Estimates, from a fitted model

Columns: ML-estimated band gap [eV]; ML-estimated incompressibility [gigapascals]
H1.97O0.03 | 13.28 0.89
K2Zn3Sm16O28 | 4.68 131
GdPCrO3 | 1.57 125
RuVO4 | 0.46 171
ordered La2Al3Sn1.5Ge1.5O12 | 4.05 85
aluminum monoselenide | 2.32 30.1
LiAl0.9In0.1Se2 | 3.78 41.3
Zn3Si3Ge12N22 | 3.55 179
LiSb0.7As0.3 | 0.70 29.7
Mg4Al2Ag4SnSe11 | 2.08 47.5
CsFe3(BrO2)2 | 2.20 31.7
Eu0.21Sm0.79N | 1.28 159
KEuGeSe4 | 1.39 24.3
Cs2AgBiI3.9Br2.1 | 2.04 20.0
HoErSeSO | 2.64 90
BaMg2Cd3P4 | 1.44 55
CdAl2SSe3 | 3.23 43.4
Ba2V4(SeO6)3 | 2.42 44.9
Ba2Ir2O7 | 0.06 113
Sc10Se14O | 1.44 66
Ba2SnO3.9Se0.1 | 3.36 115
Cs3Ru2Cl8.91Br0.09 | 1.57 13.7
calcium metaplumbate | 2.32 130
NaGa5Hg4S12 | 2.56 40.8
Fe4GeO8 [C2/m, monoclinic] | 2.28 181
Cd0.05In0.95Te0.2As0.8 | 0.51 54
BaBi2S4 | 1.32 31.0
Bi0.96Cl0.04SSeTl | 0.31 38.3
NiGe14H16S6 | 1.95 20.7
LiGaSi3Se8 | 2.84 30.3
ordered ZnSn0.5Si0.5As2 | 1.29 71
K5(SiGe)2 | 1.23 17.4